Estimates, from a fitted model

ML-estimated Debye temperature [kelvins]:
Mn16Cr6Si2SbC4 = 460
P2CS = 220
Na2CdS2 = 270
LuAl2Ni5 = 380
LuGeCu4 = 300
Ni4Sb9.55Sn2.45 (Im-3) = 240
LaGa2Rh3 = 390
Rh0.95Ge0.05 = 450
SrMg(SiO3)2 = 590
Mo5SnGe2 = 430
Pd10In7 = 240
LaAg0.65Au0.35Sb2 = 240
Tm2S5Au = 230
Sr2Cr3(PO)2 = 370
Al0.35Mn0.65 (Fm-3m) = 550
LuCu2B2C (I4/mmm) = 360
DyCu5B2 = 370
Fe1.17Mn0.83 = 430
SrAg2GeTe4 = 150
NaMgP = 430
GdNd4B4 = 260
La2Co9Ge = 290
Bi2Rh5ZnB2 (P4/mbm) = 260
TmFe6Si4 = 520
CoBr3 = 150
Be3Ga2Si6O18 = 730
Ta2Fe2C3 = 470
SmPdAs2 = 260
NaVH3C2N3O4 = 370
CePd2Rh3 = 300
MnFe4Sb12 = 280
Ru3As14 = 400